A fitted model's guesses for known or invented materials (not first-principles results).

ML-HSE06 hybrid DFT run on thallium tetrafluoroaluminate (TlAlF₄) (P4/mbm, No. 127), fluorine vacancy (remark: further charges may be stable) finished: (0/+) CTL above the VBM = 4.42 eV
ML-HSE06 hybrid DFT run on IrSbTe (Pbca, No. 61), tellurium vacancy (remark: further charges may be stable) finished: (0/+) CTL above the VBM = 0.52 eV
ML-HSE06 hybrid DFT run on zinc monosulfide (ZnS) (P6₃mc, No. 186), substitutional nitrogen impurity at the sulfur site (remark: further charges may be stable) finished: (0/+) CTL above the VBM = 0.23 eV
ML-HSE06 hybrid DFT run on PrInO3 (Pnma), N on O's site (remark: further charges may be stable; 4f levels left out) finished: (0/+) CTL above the VBM = 1.44 eV